# Output of a DFT surrogate for known or invented materials (not calculations)

Within ML-r²SCAN with HSE06 band edges, Nb5Si3 on InGaP2(110) (remark: this method failed a lab check) is found to have an n-type SBH of 0.75 eV.